Output of a DFT surrogate for real and hypothetical materials (not calculations):

ordered LiGa₀.₅Al₀.₅Se₂ (space group I4̄), Sn_Ga
functional: ML-HSE06
remark: further charges may be stable
ε(+/0) − Ev: 2.33 eV